{"formula": "Ba2Si2Bi2SbAs", "sg": "P63/mmc, no. 194", "xc": "ML-r2SCAN", "g(E_F) [per eV per atom]": 0.284}
{"formula": "CuZn4Al", "sg": "Fmmm, no. 69", "xc": "ML-r2SCAN", "interband imaginary permittivity ε″ at 1 eV": 53.9}